Properties predicted by machine learning for known or invented materials (not simulated directly).

When K on Ba's site in Ba2OTe [P4/nmm] is calculated with ML-r2SCAN+rVV10 with HSE06 band edges (remark: further charges may be stable), the transition level above valence band (0/-1) is 0.27 eV.
We ran ML-HSE06 on Sb vacancy in Sc2GeBiSb3O14 [P1] (remark: further charges may be stable) and found that its transition level above valence band (0/-1) is 1.32 eV.
When an As_{O} center in double perovskite calcium orthotellurate is calculated with ML-HSE06 (remark: further charges may be stable), the transition level above valence band (0/-1) is 3.42 eV.
We ran ML-HSE06 on a S_{Mg} center in Mg4Se3S [R3m, rhombohedral] (remark: further charges may be stable) and found that its transition level above valence band (0/-1) is 2.14 eV.
When a v_{Ta} center in Bi2Ta7Li7Ba3Te14Se6 [P63/mmc, hexagonal] is calculated with ML-r2SCAN+rVV10 with HSE06 band edges (remark: further charges may be stable), the transition level above valence band (0/-1) is 0.44 eV.
We ran ML-r2SCAN+rVV10 with HSE06 band edges on a Bi_{Sn} center in SnS2 (tin disulfide) [P63mc, hexagonal] (remark: further charges may be stable) and found that its transition level above valence band (0/-1) is 1.06 eV.
We ran ML-r2SCAN with HSE06 band edges on a C_{N} center in Y3ONS2 [C2/m, monoclinic] (remark: further charges may be stable) and found that its transition level above valence band (0/-1) is 1.90 eV.
We ran ML-HSE06 on a N_{O} center in SnHfO4 [Cmmm, orthorhombic] (remark: further charges may be stable) and found that its transition level above valence band (0/-1) is 2.25 eV.
We ran ML-HSE06 on an Al_{Sn} center in SnTi3O8 [P2, monoclinic] (remark: further charges may be stable) and found that its transition level above valence band (0/-1) is 0.79 eV.
We ran ML-r2SCAN with HSE06 band edges on P on Se's site in V16Mo16O87Se [R3m] (remark: further charges may be stable) and found that its transition level above valence band (0/-1) is 1.55 eV.
When a Mg_{Bi} center in BiPbTlS3 [P21/m, monoclinic] is calculated with ML-HSE06 (remark: further charges may be stable), the transition level above valence band (0/-1) is 0.00 eV.
We ran ML-HSE06 on a N_{Te} center in SnAg2Te2S [Cmc21, orthorhombic] (remark: further charges may be stable) and found that its transition level above valence band (0/-1) is 0.11 eV.
We ran ML-r2SCAN with HSE06 band edges on an O_{i} center in zinkosite (zinc sulfate) (remark: further charges may be stable) and found that its transition level above valence band (0/-1) is 3.05 eV.
When a substitutional vanadium impurity at the titanium site in Ti2Mg2O7 [P21/c, monoclinic] is calculated with ML-HSE06 (remark: further charges may be stable), the transition level above valence band (0/-1) is 3.76 eV.
We ran ML-r2SCAN+rVV10 with HSE06 band edges on a C_{As} center in In6B4Sb5As5 [R-3c, rhombohedral] (remark: further charges may be stable) and found that its transition level above valence band (0/-1) is 0.03 eV.
When O vacancy in Mg3ZnGeS4O2 [C2] is calculated with ML-HSE06 (remark: further charges may be stable), the transition level above valence band (0/-1) is 3.67 eV.
We ran ML-r2SCAN with HSE06 band edges on a N_{S} center in Ga2Ag2Te3S [C2, monoclinic] (remark: further charges may be stable) and found that its transition level above valence band (0/-1) is 0.03 eV.
We ran ML-DD-RSH-CAM on a Fe_{O} center in WBaTeO5F2 [P21/c, monoclinic] (remark: further charges may be stable) and found that its transition level above valence band (0/-1) is 4.57 eV.
When a Mg_{Ga} center in Ga2CuAsS2 [I-4m2, tetragonal] is calculated with ML-r2SCAN with HSE06 band edges (remark: further charges may be stable), the transition level above valence band (0/-1) is 0.06 eV.
When a v_{P} center in SnCs5P3 [P21/c, monoclinic] is calculated with ML-HSE06 (remark: further charges may be stable), the transition level above valence band (0/-1) is 1.43 eV.
We ran ML-r2SCAN with HSE06 band edges on a Ge_{S} center in Mg4P6N12S [I-43m, cubic] (remark: further charges may be stable) and found that its transition level above valence band (0/-1) is 3.53 eV.
When a Pd_{Ga} center in Ga6Sr5O14 [P21/c, monoclinic] is calculated with ML-HSE06 (remark: further charges may be stable), the transition level above valence band (0/-1) is 2.76 eV.
We ran ML-r2SCAN with HSE06 band edges on a Ti_{Si} center in SiS2 (silicon disulfide) [P21/c, monoclinic] (remark: further charges may be stable) and found that its transition level above valence band (0/-1) is 2.95 eV.
We ran ML-r2SCAN with HSE06 band edges on Bi on S's site in Mg2ZnSe2S [Cmc21] (remark: further charges may be stable) and found that its transition level above valence band (0/-1) is 2.00 eV.